Rough figures, taken from calculations and perturbed at random.

Q: What is the approximate PBE0 donor level (+/0) above E_v for P on Si's site next to a vacancy of Si in HfSiO4 (I41/amd) (remark: P_Si–v_Si(+1) can rearrange into a lower defect; P_Si–v_Si can rearrange into a lower defect)? A: 2.13 eV.
For the Al_Ge–Al_Ge complex in alpha-Ge (remark: Al_Ge–Al_Ge(0) may not be converged), the binding energy E_b (> 0 is attractive) for neutral pair from neutral constituents expected from approximate HSE06 is about -0.3 eV.
Approximate HSE06 double acceptor level (−/2−) above E_v for the Ti_Al–Zr_Al complex in wurtzite AlN: 5.55 eV.
The valence-band edge of In0.6875Al0.3125P above that of In0.1875Ga0.8125As that approximate HSE06 with spin–orbit coupling assigns to In0.6875Al0.3125P/In0.1875Ga0.8125As on GaAs(001) is about -0.8 eV.
For an orthorhombic Sc2S3(001)/cubic Ar(110) heterostructure, the valence-band edge of Sc2S3 above that of Ar at the approximate r2SCAN+rVV10 with HSE06 band edges level of theory is 5.6 eV.
Q: What is the approximate r2SCAN+rVV10 with HSE06 band edges conduction-band edge of Cu2GeSe3 above that of AlSb for a monoclinic Cu2GeSe3(010)/cubic AlSb(110) heterostructure? A: -0.25 eV.
As for a pair made of F substituting for C and vanadium substituting for Si in 4H-SiC, the binding energy E_b (> 0 is attractive) for F_C^{+} + vanadium_Si^{-} → (F_C–vanadium_Si)^{0} with approximate HSE06 comes out at about 1.6 eV.
The value we adopt for the approximate r2SCAN relative energy when substituting for As in the first In0.25Ga0.75As atomic layer (main interface site = 0) of the Se-on-As substitutional defect at the interface of In0.25Ga0.75As on (001)-oriented GaAs (1.56×10¹⁴/cm²) is about 0.0 eV.
Property: migration barrier in the (0 1 0) plane; system: H interstitial migration in ordered ferroelectric Hf0.5Zr0.5O2 (charge state +1); approximate HSE06 value: about 0.96 eV.
The upper bound on the 3D migration barrier for Be migration by the vacancy mechanism in La2O3 (P-3m1, hexagonal, on La's site, paired with a vacancy of La, charge -4) (remark: The guest and the vacancy have formal charges of one sign, so they may repel, and be kept together only by the definition), according to approximate r2SCAN, is 1.44 eV.
Using approximate HSE06, we find that the binding energy E_b (> 0 is attractive) for E_F at the CBM for the Ti_Hf–Li_i complex in monoclinic HfO2 (#14) (remark: some electrons of Li_i(-1) may be the host's own) is about 0.57 eV.
With exchange and correlation described by approximate r2SCAN (Ansatz, mesh ang: 45), the ΔE_seg per defect for a Σ27(115) grain boundary in Co with Si for its tight atom is about -0.06 eV.
The approximate dielectric-dependent hybrid with spin–orbit coupling data give the conduction-band edge of β-Al0.5In0.5GaO3 above that of β-Ga2O3 for β-Ga2O3/β-Al0.5In0.5GaO3 on β-Al0.5In0.5GaO3(001) as 0.07 eV.
The upper bound on the 3D migration barrier that approximate r2SCAN assigns to Br interstitial migration in wurtzite BeO (charge state +1) is 2.59 eV.
Modelling the F_O–F_O complex in wurtzite ZnO with approximate HSE06, one finds that the binding energy E_b (> 0 is attractive) for neutral pair from neutral constituents is about -0.7 eV.
Method: approximate r2SCAN; property: energy difference ΔE for Si-site substitution in the first Si atomic layer, measured from the main interface site; structure: GaP on Si(001) with Sb incorporated on Si sites at the interface (1.69×10¹⁴/cm²); value: 0.56 eV.
